Estimated by a model fitted to DFT

When Ca on In's site next to Li on In's site in zinc-blende InP (F-43m) is calculated with estimated hybrid DFT (HSE06) (remark: shallow levels aren't counted), the (2-/3-) defect level above the top of the valence band is 0.88 eV. When Si on Ga's site next to Ta on Ga's site in β-Ga2O3 (C2/m) is calculated with ML-predicted hybrid DFT (HSE06) (remark: shallow levels aren't counted), the (2+/+) defect level above the top of the valence band is 3.55 eV. When the Al_Ti–Ba_Ti complex in anatase titania is calculated with ML-estimated hybrid DFT (HSE06) (remark: shallow levels aren't counted), the acceptor ionization energy (0/-) is 1.07 eV. When the S_Ge–S_Ge complex in zinc-blende SiGe (an ordered alloy) is calculated with ML-estimated hybrid DFT (HSE06) (remark: shallow levels aren't counted), the (+/0) defect level above the top of the valence band is 0.82 eV. We ran ML-hybrid DFT (HSE06) on the Ta_Zr–W_Zr complex in monoclinic zirconium dioxide (remark: shallow levels aren't counted) and found that its (+/0) defect level above the top of the valence band is 4.51 eV. When Sn on Al's site next to Te on O's site in alpha-Al2O3 (R-3c) is calculated with estimated hybrid DFT (HSE06) (remark: shallow levels aren't counted), the (5+/4+) defect level above the top of the valence band is 0.08 eV. When Al on In's site next to N on O's site in InGaZnO4 (P2/m) (an ordered alloy) is calculated with estimated hybrid DFT (HSE06) (remark: shallow levels aren't counted), the acceptor ionization energy (0/-) is 2.19 eV. We ran ML-estimated hybrid DFT (HSE06) on the Cr_i–Na_i complex in diamond cubic silicon (Fd-3m) (remark: shallow levels aren't counted) and found that its (2+/+) defect level above the top of the valence band is 0.66 eV. When the P_In–Cl_i complex in CuAu-I ordered InGaAs2 (an ordered alloy) is calculated with ML-estimated hybrid DFT (HSE06) (remark: shallow levels aren't counted), the (+/0) defect level above the top of the valence band is 0.59 eV. When the Be_Zn–Re_Zn complex in sphalerite zinc(II) selenide is calculated with surrogate hybrid DFT (HSE06) (remark: shallow levels aren't counted), the acceptor ionization energy (0/-) is 2.39 eV. We ran estimated hybrid DFT (HSE06) on the Cu_Hf–La_Hf complex in m-hafnia (remark: shallow levels aren't counted) and found that its (+/0) defect level above the top of the valence band is 0.4 eV. When Ag on Zr's site next to Na on Zr's site in HfZrO4 (Pc) (an ordered alloy) is calculated with estimated hybrid DFT (HSE06) (remark: shallow levels aren't counted), the (5-/6-) defect level above the top of the valence band is 2.49 eV. We ran ML-estimated hybrid DFT (HSE06) on the In_Si–Mn_Hf complex in hafnon (hafnium orthosilicate) (remark: shallow levels aren't counted) and found that its (2-/3-) defect level above the top of the valence band is 4.4 eV. When the Y_Al–Na_i complex in 2H-aluminum nitride is calculated with estimated hybrid DFT (HSE06) (remark: shallow levels aren't counted), the (+/-) defect level above the top of the valence band is 5.27 eV. We ran ML-hybrid DFT (HSE06) on the Cl_O–Y_Sn complex in tetragonal rutile stannic oxide (remark: shallow levels aren't counted) and found that its (3+/+) defect level above the top of the valence band is 0.28 eV. When the Al_Ge–P_O complex in alpha-quartz germania (P3_121) is calculated with surrogate hybrid DFT (HSE06) (remark: shallow levels aren't counted), the (-/2-) defect level above the top of the valence band is 4.58 eV.